Estimates, from a fitted model

Columns: ML-estimated room-temperature thermal conductivity [W/(m K)]; ML-estimated polycrystalline bulk modulus [GPa]; ML-estimated melting temperature [K]
CrGa2P2 = 4.61 80 1253
CaSnS3 = 1.25 57 1198
LiCa3Mg4SbAs4 = 2.55 47 1548
Tl3SbSe4 = 0.360 20 675
NiRu2Se5 = 2.56 110 1251
Zr0.46Ti0.54CoSb = 12.2 130 1739
MgSiN2Yb0.019Er0.001O0.03 = 18.8 180 2138
Ni25Hg6Se27 = 10.0 68 1050
Li2Cu3Ca2F12 = 2.18 59 1155
In0.94Se0.06 = 19.8 40 438
ZnSb2S4 = 1.17 25 846
PSF = 3.19 11 388
Ba2PbF8 = 1.26 46 1051
NiAs2Ag = 17.7 100 937
CdS0.53Te0.47 = 2.85 52 1354
RuSSb = 10.4 130 1545